# Output of a DFT surrogate for possibly hypothetical materials (not simulated directly)

Crystal & Symmetry & Method & Remark & Predicted hydrostatic deformation potential of the lowest direct gap (dE/d ln V) [eV] \\
\hline
monoclinic Y$_3$AsO$_3$ & C2/m & ML-r2SCAN & - & -1.01 \\
triclinic ordered NbAl$_{0.5}$In$_{0.5}$O$_4$ & P1 & ML-r2SCAN & - & -2.62 \\
monoclinic CsNH$_2$SeO$_3$ & P2$_1$/c & ML-r2SCAN & - & -1.86 \\
triclinic Ra$_6$TbH$_{15}$C$_3$O$_{12}$ & P-1 & ML-r2SCAN+rVV10 & 4f levels left out & -4.11 \\
tetragonal Rb$_2$BaNb$_2$O$_7$ & I4/mmm & ML-r2SCAN+rVV10 & - & -0.32 \\
orthorhombic Ga$_2$SiN$_3$ & Imm2 & ML-r2SCAN & - & -4.33 \\
orthorhombic TlAlAs$_2$S$_8$ & P222 & ML-r2SCAN+rVV10 & - & 0.16 \\